## LuPO4(11-1) slab (#15), from the bulk band edges
ML-r2SCAN meta-GGA results
electron affinity χ: 1.09 eV